Rb₂Sc₂NpTe₆ [C2/m] / ML-HSE06 hybrid DFT / high-frequency dielectric constant ε∞: 6.51
Li₂MgSn₂Te₄ [R3̄m] / ML-r2SCAN meta-GGA / electronic part of the relative permittivity at the r²SCAN level: 11.7
Y2Si4N7 [Cm] / ML-HSE06 hybrid DFT / high-frequency dielectric constant ε∞: 5.00
Na₂MgTa₂N₁₀ [P2₁] / ML-HSE06 hybrid DFT / high-frequency dielectric constant ε∞: 4.57
TlGe₃Rh₅S₁₄ [C2/m] / ML-PBEsol+U, on the structure from r²SCAN / high-frequency dielectric constant ε∞: 11.3
MgZnSb₂WO₁₀ [P2₁] / ML-HSE06 hybrid DFT / high-frequency dielectric constant ε∞: 4.12
CsKSn₂P₂ [P3m1] / ML-r2SCAN meta-GGA / electronic part of the relative permittivity at the r²SCAN level: 8.2
CaSiO₃ [Cc] / ML-r2SCAN meta-GGA / electronic part of the relative permittivity at the r²SCAN level: 2.63